Estimated by a model fitted to DFT

crystal & theory & remark & result \\
\hline
rhombohedral RbHoSe$_{2}$(0001) with a silicon carbide (100) [F$\bar{4}$3m] overlayer & ML-r2SCAN+rVV10 & - & work per unit area to separate the interface into two free surfaces 0.34 J/m² \\
orthorhombic barium carbonate (001) with a tetragonal MnIr(112) overlayer & ML-r2SCAN+rVV10 & this method failed a lab check: work of separation & work per unit area to separate the interface into two free surfaces 0.85 J/m² \\
bcc chromium(110) with a C40 niobium digermanide (10$\bar{1}$1) overlayer & ML-r2SCAN+rVV10 & - & work per unit area to separate the interface into two free surfaces 3.4 J/m² \\
I41md NbAs(001) on Cmcm YGe3(001) & ML-r2SCAN+rVV10 & - & work per unit area to separate the interface into two free surfaces 3.32 J/m² \\
bcc lithium(110) with an orthorhombic Ru$_{2}$Si(100) overlayer & ML-r2SCAN+rVV10 & - & work per unit area to separate the interface into two free surfaces 2.71 J/m² \\
hexagonal molybdenum ditelluride (0001) with an orthorhombic copper germanium telluride (010) overlayer & ML-r2SCAN+rVV10 & this method failed a lab check: work of separation & work per unit area to separate the interface into two free surfaces 0.26 J/m² \\
AgMg(110) on Ti2N(111) (anti-rutile structure) & ML-r2SCAN+rVV10 & this method has passed no lab check, and failed one on pairs that react & reversible work per unit area to separate the interface into two free surfaces 2.14 J/m² \\
palmierite-type barium orthovanadate (01$\bar{1}$2) with a cubic tantalum nitride (100) overlayer & ML-r2SCAN+rVV10 & this method failed a lab check: work of separation & work per unit area to separate the interface into two free surfaces 1.16 J/m² \\
tetragonal barium titanate (110) with a tetragonal CuAu(110) overlayer & ML-r2SCAN+rVV10 & this method failed a lab check: work of separation & work per unit area to separate the interface into two free surfaces 1 J/m² \\
D03 triiron aluminide (110) with a C49 zirconium disilicide (021) overlayer & ML-r2SCAN+rVV10 & - & work per unit area to separate the interface into two free surfaces 3.27 J/m² \\
cubic titanium nickel tin (110) with a CsCl-type LiTl(110) overlayer & ML-r2SCAN+rVV10 & this method failed a lab check: work of separation & work per unit area to separate the interface into two free surfaces 2.01 J/m² \\
orthorhombic silver thiophosphate (010) with a cubic ytterbium(111) overlayer & ML-r2SCAN+rVV10 & this method failed a lab check: work of separation & work per unit area to separate the interface into two free surfaces 2.24 J/m² \\